These calculated values have been blurred a little, so none is exact

Crystal & Space group & Case & Theory & (−2/−1) CTL above the VBM [eV] \\
\hline
orthorhombic HfO2 (hafnium(IV) oxide) & Pca21, no. 29 & Ti at the Hf position & approximate HSE06 & 5.15 \\